Estimates for ideal, clean interfaces

According to ML-estimated r2SCAN+rVV10, P63/mmc CrSb(10-10) on Fm-3m YSe(100) has a work of separation of 1.16 J/m².
According to ML-estimated r2SCAN+rVV10, C2/c BiO₂ (100) on a Pm-3m RbAu (110) substrate has a work of separation of 1.24 J/m².
At the ML-estimated r2SCAN+rVV10 level, TiSi (001) with a CuZn (110) overlayer (remark: this method has passed no lab check, and failed one on pairs that react) shows a work of separation of 2.74 J/m².
According to ML-estimated r2SCAN+rVV10, Im-3m Cs (100) on an Im-3m Fe (100) substrate has a work of separation of 0.49 J/m².
At the ML-estimated r2SCAN+rVV10 level, P4/mbm Mo3B2(110) on P63/mmc Co(10-10) shows a work of separation of 5.28 J/m².
At the ML-estimated r2SCAN+rVV10 level, corundum-type In₂O₃ (0001) with a CuPd (110) overlayer (remark: this method failed a lab check: a work of adhesion's change between two substrates) shows a work of separation of 1.58 J/m².
At the ML-estimated r2SCAN+rVV10 level, Fm-3m Al (111) on a R-3m RbSmO₂ (0001) substrate (remark: this method failed a lab check: work of separation) shows a work of separation of 0.28 J/m².
According to ML-estimated r2SCAN+rVV10, I4mm BaSrTi₂O₆ (110) [perovskite (100)] on a F-43m GaP (110) substrate has a work of separation of 0.63 J/m².